Machine-learning estimates, not calculations

- monoclinic hafnia (space group P2_1/c), vanadium interstitial defect complexed with a H interstitial defect: surrogate HSE06 pair binding energy ((H_{i}-vanadium_{i})⁴⁺ from H_{i}⁺ + vanadium_{i}³⁺, isolated defects minus complex) -0.48 eV
- m-ZrO2, Al_Zr-As_Zr pair: ML-estimated HSE06 pair binding energy (Al_Zr(-1) + As_Zr(-1) → Al_Zr–As_Zr(-2)) 0.16 eV
- Hf0.5Zr0.5O2 in hafnia's polar orthorhombic form, with Hf and Zr in alternate (001) planes, single Cd atom replacing Zr and Ta substituting for Hf on neighbouring sites: estimated HSE06 equilibrium binding energy at the host's own trapped hole's level 0.1 eV
- wurtzite GaN, Sn at a Ga site beside Mo on the Ga site: ML-HSE06 binding energy (positive if they attract) (between neutral defects) 0.13 eV
- InGaZnO4 (space group P2/m), O vacancy and Ta on the Zn sublattice side by side, an ordered alloy: ML-predicted HSE06 binding energy evaluated at the conduction band's bottom 0.21 eV
- sapphire (Al2O3), Mg replacing an Al atom next to a W atom occupying an Al site: surrogate HSE06 binding energy when E_F lies at mid-gap 0.48 eV
- wurtzite AlN, substitutional La on the Al site directly beside Zr at a site normally held by Al: estimated HSE06 pair binding energy for a Fermi level at the conduction band's bottom 0.51 eV
- diamond (C), vanadium interstitial neighboring a vanadium interstitial: surrogate HSE06 hybrid DFT pairing energy (neutral defects, positive if bound) 3.67 eV